Approximate values from a learned model for known or invented materials (not calculations)

HfCa<sub>3</sub>Sb<sub>4</sub> (No. 221) | ML-DFT (r2SCAN) | electrical resistivity at 300 K: 40.6 μΩ·cm
ThSb<sub>3</sub> (No. 12) | ML-DFT (r2SCAN) (remark: without LO-TO splitting) | ω<sub>max</sub>(Γ): 158 1/cm
CsTmZnTe3 (Cmcm) | ML-r2SCAN+rVV10 | m<sub>h</sub>: 0.42 m0
potassium lutetium sulfide (10-11) with a ruthenium aluminide (110) overlayer, fit 2 | ML-r2SCAN+rVV10 (remark: this method failed a lab check) | work per unit area to separate the interface into two free surfaces: 0.97 J/m²
K<sub>2</sub>NaGaP<sub>3</sub>H<sub>5</sub>F<sub>10</sub> (No. 139) | ML-hybrid DFT (HSE06) | predicted energy band gap: 5.63 eV
LaPdAlSi2 (I-4m2) | ML-DFT (r2SCAN) | ω<sub>p</sub>: 3.41 eV
ordered LiNbSe<sub>0.5</sub>S<sub>1.5</sub> (No. 156) | ML-DFT (r2SCAN) (remark: without LO-TO splitting) | ω<sub>max</sub>(Γ): 443 1/cm
CrB31N32 (Imm2) | ML-r2SCAN+rVV10 | CBM effective mass: 6.1 m0
P21/c La2SiO5(100) on Pa-3 MgTe2(110), fit 2 | ML-r2SCAN+rVV10 with HSE06 band edges | ΔE<sub>v</sub> (La<sub>2</sub>SiO<sub>5</sub> relative to MgTe<sub>2</sub>): -2.52 eV
amorphous Al0.5Zr0.5O1.07N0.46 on 4H-SiC | ML-r2SCAN with hybrid band edges (remark: a learned potential made the glass; this method failed a lab check) | conduction band discontinuity (Al<sub>0.5</sub>Zr<sub>0.5</sub>O<sub>1.07</sub>N<sub>0.46</sub> relative to 4H-SiC): 0.15 eV
(1 1 2)-oriented GaBa<sub>6</sub>C<sub>4</sub> surface (No. 88) | an ML model of the study of adsorption in HSE06 (starting from r2SCAN+rVV10's structures) | hydrogen adsorption energy calculated with the HSE06 hybrid functional: -0.76 eV
SrNbB<sub>6</sub>Mo (No. 47) | ML-DFT (r2SCAN) | ω<sub>p</sub>: 3.49 eV
a-As<sub>34</sub>Sb<sub>18</sub>Se<sub>28</sub>Te<sub>20</sub> | ML-r2SCAN+D3 (remark: a learned potential made the glass) | predicted band gap E<sub>g</sub> excluding band-tail states: 1.26 eV
In<sub>10</sub>Sn<sub>2</sub>O<sub>19</sub> (No. 36) | ML-hybrid DFT (HSE06) | predicted energy band gap: 2.35 eV
HgZnSe2 (Pna21), Al on Zn's site, in the growth that favours it most | ML-r2SCAN+rVV10 with HSE06 band edges (remark: further charges may be stable) | formation energy with the Fermi level at midgap: -0.30 eV
HfNb2C3 (I422) | ML-DFT (r2SCAN) | ΔE<sub>f</sub>: -0.77 eV per atom